ML estimates (not simulated directly):

## BaMg2P2 (0001) [P-3m1]/BaSi2O5 (100) [Pnma] heterostructure
ML-r²SCAN+rVV10 with HSE06 band edges results
valence-band offset (BaMg2P2 minus BaSi2O5): 4.3 eV

## PbBr2 (001) [Pnma]/Mg2Ge (110) [Fm-3m] heterostructure
ML-r²SCAN+rVV10 with HSE06 band edges results
valence-band offset (PbBr2 minus Mg2Ge): -3.2 eV

## P4/nmm BiOI(001) on I-42d CuGaSe2(101)
ML-r²SCAN+rVV10 with HSE06 band edges results
valence-band offset (BiOI minus CuGaSe2): -1.5 eV

## SrMnO3 (100) [Pm-3m]/Ca2Ge (001) [Pnma] heterostructure
ML-r²SCAN+rVV10 with HSE06 band edges results
valence-band offset (SrMnO3 minus Ca2Ge): -2.0 eV

## MgAl2Se4 (0001) [R-3m]/HfS3 (001) [P2_1/m] heterostructure
ML-r²SCAN+rVV10 with HSE06 band edges results
valence-band offset (MgAl2Se4 minus HfS3): 1.2 eV

## KBr (100) [Fm-3m]/BaSnO3 (100) [Pm-3m] heterostructure
ML-r²SCAN+rVV10 with HSE06 band edges results
valence-band offset (KBr minus BaSnO3): 0.1 eV

## P42/mnm MgF2(110) on I-42d CdSiAs2(101)
ML-r²SCAN+rVV10 with HSE06 band edges results
valence-band offset (MgF2 minus CdSiAs2): -6.4 eV

## R-3m CdCN2(01-12) on Fm-3m RbF(100), fit 2
ML-r²SCAN+rVV10 with HSE06 band edges results
valence-band offset (CdCN2 minus RbF): 3.0 eV

## ScF3 (110) [Pm-3m]/HfZrO4 (001) [P-1] [baddeleyite (001)] heterostructure
ML-r²SCAN+rVV10 with HSE06 band edges results
valence-band offset (ScF3 minus HfZrO4): -2.8 eV

## Fm-3m HfO2(110) on R3c BiFeO3(11-20)
ML-r²SCAN+rVV10 with HSE06 band edges results
valence-band offset (HfO2 minus BiFeO3): -0.6 eV

## CsF (100) [Fm-3m]/KYS2 (10-14) [R-3m] heterostructure
ML-r²SCAN+rVV10 with HSE06 band edges results
valence-band offset (CsF minus KYS2): -3.9 eV

## MnPS3 (001) [C2/m]/Cu2CdGeS4 (110) [Pmn2_1] heterostructure
ML-r²SCAN+rVV10 with HSE06 band edges results
valence-band offset (MnPS3 minus Cu2CdGeS4): -1.3 eV

## BaTiO3 (100) [Amm2]/BaO (100) [Fm-3m] heterostructure
ML-r²SCAN+rVV10 with HSE06 band edges results
valence-band offset (BaTiO3 minus BaO): -0.3 eV

## K2PdCl6 (100) [Fm-3m]/Rb2TeCl6 (111) [Fm-3m] heterostructure
ML-r²SCAN+rVV10 with HSE06 band edges results
valence-band offset (K2PdCl6 minus Rb2TeCl6): -0.4 eV

## Zn2SnO4 (001) [Imma] [spinel (100)]/Al6Ge5 (11-20) [R-3c] heterostructure
ML-r²SCAN+rVV10 with HSE06 band edges results
valence-band offset (Zn2SnO4 minus Al6Ge5): -2.7 eV

## AlWO4 (20-1) [C2/m]/ScAlN2 (110) [Pmc2_1] [wurtzite (10-10)] heterostructure
ML-r²SCAN+rVV10 with HSE06 band edges results
valence-band offset (AlWO4 minus ScAlN2): -0.7 eV

## CaO (100) [Fm-3m]/BaAu2O4 (112) [I4_1/a] heterostructure
ML-r²SCAN+rVV10 with HSE06 band edges results
valence-band offset (CaO minus BaAu2O4): 0.0 eV

## Sr2Nb2O7 (010) [Cmc2_1]/Cu2ZnSnS4 (001) [I-4] heterostructure, coincidence cell 2
ML-r²SCAN+rVV10 with HSE06 band edges results
valence-band offset (Sr2Nb2O7 minus Cu2ZnSnS4): -2.8 eV

## Fm-3m CdO(100) on Fd-3m Ge(110)
ML-r²SCAN+rVV10 with HSE06 band edges results
valence-band offset (CdO minus Ge): -1.8 eV

## SnSe2 (0001) [P-3m1]/Mg2GeO4 (110) [Fd-3m] heterostructure
ML-r²SCAN+rVV10 with HSE06 band edges results
valence-band offset (SnSe2 minus Mg2GeO4): 2.1 eV

## InSe (0001) [P6_3/mmc]/Bi2Se3O10 (100) [C2/c] heterostructure
ML-r²SCAN+rVV10 with HSE06 band edges results
valence-band offset (InSe minus Bi2Se3O10): 3.2 eV

## LiC (112) [Immm]/HoNiSb (110) [F-43m] heterostructure
ML-r²SCAN+rVV10 with HSE06 band edges results
remark: 4f levels left out
valence-band offset (LiC minus HoNiSb): -3.8 eV

## Cu2ZnSiS4 (010) [Pmn2_1]/InPO4 (001) [Cmcm] heterostructure, coincidence cell 3
ML-r²SCAN+rVV10 with HSE06 band edges results
valence-band offset (Cu2ZnSiS4 minus InPO4): 1.3 eV

## NaTlO2 (10-14) [R-3m]/SrTiO3 (100) [Pm-3m] heterostructure
ML-r²SCAN+rVV10 with HSE06 band edges results
valence-band offset (NaTlO2 minus SrTiO3): -0.5 eV

## Ca2SnO4 (101) [Pbam]/Ag3PS4 (100) [Pmn2_1] heterostructure
ML-r²SCAN+rVV10 with HSE06 band edges results
valence-band offset (Ca2SnO4 minus Ag3PS4): -1.4 eV

## GdAlO3 (001) [Pnma]/KCl (100) [Fm-3m] heterostructure
ML-r²SCAN+rVV10 with HSE06 band edges results
remark: 4f levels left out
valence-band offset (GdAlO3 minus KCl): 1.1 eV

## InNbO4 (010) [P2/c]/Ca2Si (011) [Pnma] heterostructure
ML-r²SCAN+rVV10 with HSE06 band edges results
valence-band offset (InNbO4 minus Ca2Si): -4.0 eV

## P-4m2 AlInP2(100) [zincblende (110)] on Pnma BaCO3(101)
ML-r²SCAN+rVV10 with HSE06 band edges results
valence-band offset (AlInP2 minus BaCO3): 2.8 eV

## Fm-3m CaF2(110) on P63/mmc MoTe2(0001)
ML-r²SCAN+rVV10 with HSE06 band edges results
valence-band offset (CaF2 minus MoTe2): -3.9 eV

## AlPO4 (10-10) [P3_121]/BaZnOS (110) [Cmcm] heterostructure
ML-r²SCAN+rVV10 with HSE06 band edges results
valence-band offset (AlPO4 minus BaZnOS): -4.6 eV

## BaTiO3 (110) [P4mm]/Ar (100) [Fm-3m] heterostructure
ML-r²SCAN+rVV10 with HSE06 band edges results
valence-band offset (BaTiO3 minus Ar): 4.3 eV

## ZrS3 (001) [P2_1/m]/Ba4Sb2O (101) [I4/mmm] heterostructure
ML-r²SCAN+rVV10 with HSE06 band edges results
valence-band offset (ZrS3 minus Ba4Sb2O): -1.7 eV